Properties predicted by machine learning for real and hypothetical materials:

Q: What does ML-r2SCAN+rVV10 with HSE06 band edges give for NiAl(110) on Ta2O5(110) (B-type pentoxide structure)?
A: The electron barrier is 1.4 eV.